Estimated by a model fitted to DFT

| Crystal | Symmetry | Case | Method | Remark | Result |
|---|---|---|---|---|---|
| orthorhombic hafnium dioxide (HfO2) | Pca21, #29 | Mg substituting for Hf adjacent to an interstitial vanadium atom | estimated HSE06 hybrid DFT | shallow levels aren't counted | double acceptor level (2-/-) above E_v 4.75 eV |
| α-Al2O3 | - | Y at a site normally held by Al and an extra Mn atom between lattice sites side by side | ML-estimated HSE06 | shallow levels aren't counted | ε(+2/+1) referenced to the valence band edge 3.43 eV |
| HfZrO4 | Pc | nearest-neighbor pair of Mg substituting for Zr and a Mg atom occupying a Hf site, an ordered alloy | ML-estimated HSE06 | shallow levels aren't counted | -1/-2 level relative to the VBM 1.41 eV |
| alpha-GaN | - | Cl on N's site next to K on Ga's site | ML-estimated HSE06 | shallow levels aren't counted | energy of the +2/+1 transition above the valence band top 0.37 eV |
| beta-Ga2O3 | C2/m | substitutional F on the O site next to a single Cu interstitial | ML-estimated HSE06 | shallow levels aren't counted | transition level above valence band (+2/0) 3.56 eV |